Estimated by a model fitted to DFT

With ML-predicted HSE06, we obtain for the Gaᵢ–V_{N} center in gallium nitride (GaN) an E_bind for neutral pair from neutral constituents (positive = bound) of 3.39 eV.